Predictions of a model fitted to DFT for real and hypothetical materials:

ML-r²SCAN gives ScHfAu2 (P4/mmm, #123) (remark: without LO-TO splitting) a highest optical phonon frequency at Γ of 190 1/cm.
ML-r²SCAN gives K4Cd2Si3O10 (P21/c) (remark: without LO-TO splitting) a highest optical phonon frequency at Γ of 1054 1/cm.
ML-r²SCAN+rVV10 gives Mg7GeS3Br10 (R32, #155) (remark: without LO-TO splitting) a highest optical phonon frequency at Γ of 352 1/cm.
ML-r²SCAN+rVV10 predicts that ZnPtF4 (P-1, #2) (remark: without LO-TO splitting) has a highest optical phonon frequency at Γ of 565 1/cm.
ML-r²SCAN+U predicts that Sr3MnTa2O9 (P-3m1, #164) (remark: without LO-TO splitting) has a highest optical phonon frequency at Γ of 875 1/cm.
ML-r²SCAN gives Ra2Ti11O24 (P1, #1) (remark: without LO-TO splitting) a highest optical phonon frequency at Γ of 885 1/cm.
ML-r²SCAN gives Cs2Pt(CN)4 (I4/mcm, #140) (remark: without LO-TO splitting) a highest optical phonon frequency at Γ of 2302 1/cm.
ML-r²SCAN+rVV10 predicts that Na2B2S5 (Pnma, #62) (remark: without LO-TO splitting) has a highest optical phonon frequency at Γ of 986 1/cm.
ML-r²SCAN predicts that Sc2WO6 (P42/mnm) (remark: without LO-TO splitting) has a highest optical phonon frequency at Γ of 858 1/cm.
ML-r²SCANh gives LaBe14Zn3PO17 (P-1, #2) (remark: without LO-TO splitting) a highest optical phonon frequency at Γ of 985 1/cm.
ML-HSE06 predicts that In2Hf3O9 (C2, #5) (remark: without LO-TO splitting) has a highest optical phonon frequency at Γ of 767 1/cm.
ML-r²SCAN predicts that RaUO4 (Pbcm) (remark: without LO-TO splitting) has a highest optical phonon frequency at Γ of 775 1/cm.
ML-r²SCAN+rVV10 gives CsSn2I5 (C2/m) (remark: without LO-TO splitting) a highest optical phonon frequency at Γ of 132 1/cm.
ML-r²SCAN gives RbK2AgO2 (Pnnm) (remark: without LO-TO splitting) a highest optical phonon frequency at Γ of 525 1/cm.
ML-r²SCAN gives MgIrOsRhO8 (P3m1) (remark: without LO-TO splitting) a highest optical phonon frequency at Γ of 771 1/cm.
ML-r²SCAN+rVV10 predicts that MnBi2F12 (P-1, #2) (remark: without LO-TO splitting) has a highest optical phonon frequency at Γ of 647 1/cm.
ML-r²SCAN predicts that La3SbO6 (R-3, #148) (remark: without LO-TO splitting) has a highest optical phonon frequency at Γ of 550 1/cm.
ML-r²SCAN gives Cu2MnTe2 (F-43m) (remark: without LO-TO splitting) a highest optical phonon frequency at Γ of 185 1/cm.
ML-r²SCAN+U gives Mg3V8CrP8O36 (Pmn21, #31) (remark: without LO-TO splitting) a highest optical phonon frequency at Γ of 1184 1/cm.
ML-r²SCAN+U gives Ca2Sb2O5 (Pmn21, #31) (remark: without LO-TO splitting) a highest optical phonon frequency at Γ of 732 1/cm.
ML-r²SCAN+rVV10 gives Ca6Sb2AsP (P21/c, #14) (remark: without LO-TO splitting) a highest optical phonon frequency at Γ of 312 1/cm.
ML-r²SCANh gives yttrium phosphate (Pnma, #62) (remark: without LO-TO splitting) a highest optical phonon frequency at Γ of 1161 1/cm.
ML-r²SCAN predicts that ScSrN3 (P1, #1) (remark: without LO-TO splitting) has a highest optical phonon frequency at Γ of 1526 1/cm.
ML-r²SCAN+rVV10 predicts that HgGe2H4C2Br2N2 (C2/c, #15) (remark: without LO-TO splitting) has a highest optical phonon frequency at Γ of 3407 1/cm.
ML-r²SCAN predicts that MgLa2S4 (P-31m, #162) (remark: without LO-TO splitting) has a highest optical phonon frequency at Γ of 339 1/cm.
ML-r²SCAN+rVV10 predicts that BaSrMgS3 (Pnma, #62) (remark: without LO-TO splitting) has a highest optical phonon frequency at Γ of 389 1/cm.
ML-r²SCAN+rVV10 gives Te2S (C2, #5) (remark: without LO-TO splitting) a highest optical phonon frequency at Γ of 277 1/cm.
ML-r²SCAN predicts that Sr3V2O6 (C2/c) (remark: without LO-TO splitting) has a highest optical phonon frequency at Γ of 657 1/cm.
ML-r²SCAN+rVV10 predicts that KRbO (C2/m) (remark: without LO-TO splitting) has a highest optical phonon frequency at Γ of 285 1/cm.
ML-r²SCAN+U predicts that Ra2LaMoO6 (C2/m, #12) (remark: without LO-TO splitting) has a highest optical phonon frequency at Γ of 766 1/cm.
ML-r²SCAN gives silver chromium diselenide (R3m, #160) (remark: without LO-TO splitting) a highest optical phonon frequency at Γ of 282 1/cm.
ML-r²SCAN gives K2MnCl4·2H2O (I-42m) (remark: without LO-TO splitting) a highest optical phonon frequency at Γ of 3586 1/cm.